Estimated by a model fitted to DFT

crystal	space group	case	method	remark	result
HfO2	Pca21	W migration by the interstitial mechanism, polar orthorhombic, charge +4	ML-estimated r2SCAN	-	migration barrier 2.81 eV
wurtzite ZnO	-	Ru(i) in charge state +2	ML-r2SCAN	-	migration barrier 1.53 eV
beta-Si3N4	P63/m	B on Si's site next to Ca on Si's site	estimated HSE06	shallow levels aren't counted	position of the 0/-1 level above the VBM 1.16 eV
GeO2	-	Cr_i [+4], α-quartz	estimated r2SCAN	-	activation energy for migration 1.1 eV
diamond cubic Si	-	one Li atom in an interstitial position next to the Na_i defect	estimated HSE06	-	complex binding energy with E_F at mid-gap -0.33 eV
low quartz (silicon dioxide)	-	vanadium at an interstitial site adjacent to a substitutional hafnium impurity at the silicon site	ML-hybrid DFT (HSE06)	-	binding energy of the complex for Fermi level at the valence band maximum (> 0 is attractive) 0.23 eV
TiO2	P42/mnm	hydrogen migration by the interstitial mechanism, rutile, charge -1	surrogate r2SCAN	-	migration enthalpy 0.8 eV
wurtzite AlN	-	substitutional Ni on the Al sublattice paired with a V_Al vacancy	ML-predicted HSE06	shallow levels aren't counted	E(+2/+1) − E_VBM 0.05 eV
Ga2O3	C2/m	interstitial Lu atoms in charge state +3, β-phase	ML-estimated r2SCAN	-	migration enthalpy 1.28 eV
TaC	-	Zn substituting Ta and migrating via a Ta vacancy, rock-salt	ML-predicted r2SCAN	-	migration energy 4.35 eV
monoclinic ZrO2	-	nearest-neighbor pair of an yttrium atom occupying a zirconium site and an arsenic atom occupying an oxygen site	surrogate HSE06	-	binding energy with pair and constituents neutral 2.43 eV
bulk 2H-MoS2	-	C on S's site next to Mg on Mo's site	ML-estimated HSE06	shallow levels aren't counted	transition level for 0/-1 relative to the VBM 0.67 eV
2H-WSe2	-	Mo on W's site next to interstitial W	estimated HSE06	-	binding energy (positive if they attract) (Mo_W(0) + W_i(+2) → Mo_W–W_i(+2)) 0.1 eV
cubic InP	F-43m, no. 216	pair made of interstitial vanadium and an As dopant on an In site	ML-estimated hybrid DFT (HSE06)	-	pair binding energy for neutral pair from neutral constituents (isolated defects minus complex) 1.09 eV
diamond	-	P on C's site next to interstitial Cl	ML-estimated HSE06	shallow levels aren't counted	+2/+1 level, VBM-referenced 1.68 eV
LiTaO3	-	diffusing W interstitials in the 0 charge state, rhombohedral	surrogate r2SCAN	-	energy barrier for diffusion (excluding formation) 1.57 eV